stack with a mixed oxide of calcium (75%) and barium (25%) between amorphous SiO2 and amorphous HfO2; ML-r2SCAN (remark: a learned potential made the glass; this method failed a lab check; the HfO2 is largely crystalline); V_t shift -1.045 V
amorphous SiO2/HfO2 with an oxide layer of 50% Ca and 50% Ho; ML-r2SCAN (remark: a learned potential made the glass; this method failed a lab check; the HfO2 is largely crystalline); V_t shift -0.639 V
stack with a mixed oxide of cesium (75%) and tantalum (25%) between amorphous SiO2 and amorphous HfO2; ML-r2SCAN (remark: a learned potential made the glass; this method failed a lab check; the HfO2 is largely crystalline); V_t shift -1.679 V
stack with a mixed oxide of scandium (75%) and praseodymium (25%) between amorphous SiO2 and amorphous HfO2; ML-r2SCAN (remark: a learned potential made the glass; this method failed a lab check; the HfO2 is largely crystalline); V_t shift -0.268 V
stack with a mixed oxide of vanadium (75%) and mercury (25%) between amorphous SiO2 and amorphous HfO2; ML-r2SCAN (remark: a learned potential made the glass; this method failed a lab check; the HfO2 is largely crystalline); V_t shift -0.451 V
amorphous SiO2/HfO2 with an oxide layer of 75% Ge and 25% Yb; ML-r2SCAN (remark: a learned potential made the glass; this method failed a lab check; the HfO2 is largely crystalline); V_t shift -0.090 V
stack with a mixed oxide of niobium (75%) and uranium (25%) between amorphous SiO2 and amorphous HfO2; ML-r2SCAN (remark: a learned potential made the glass; this method failed a lab check; the HfO2 is largely crystalline); V_t shift -0.259 V
stack with a mixed oxide of thallium (50%) and calcium (50%) between amorphous SiO2 and amorphous HfO2; ML-r2SCAN (remark: a learned potential made the glass; this method failed a lab check; the HfO2 is largely crystalline); V_t shift -1.044 V